Estimated by a model fitted to DFT

At the estimated r2SCAN+rVV10 level, a Pm-3m TmIn3 (100)/P63/mmc Hf2S (10-12) stack shows a work of separation of 2.9 J/m². At the estimated r2SCAN+rVV10 level, a Fd-3m LaRh2 (111)/Fm-3m NaCl (100) stack (remark: this method failed a lab check: work of separation) shows a work of separation of 0.5 J/m². At the estimated r2SCAN+rVV10 level, P63/mmc Tc(0001) on P63/mmc Ti(10-11) shows a work of separation of 5.1 J/m². According to estimated r2SCAN+rVV10, RuAl(110) on IrO2(100) (rutile structure) (remark: this method has passed no lab check, and failed one on pairs that react) has a work of separation of 3.6 J/m².